Surrogate-model predictions

Fm-3m PbF2(110)/Fm-3m K2Pt(110) | ML-estimated r²SCAN+rVV10 | work of separation W_sep 0.7 J/m²
I4/mmm TaNi2(001)/I4/mcm RbN3(001) | ML-estimated r²SCAN+rVV10 (remark: this method failed a lab check: work of separation) | work of separation W_sep 1.2 J/m²
P-3m1 Sc2C(0001)/R-3 CaSnF6(01-12) | ML-estimated r²SCAN+rVV10 (remark: this method failed a lab check: work of separation) | work of separation W_sep 4.6 J/m²
Pbcn W2C(010)/Im-3m Mo(110) | ML-estimated r²SCAN+rVV10 | work of separation W_sep 5.5 J/m²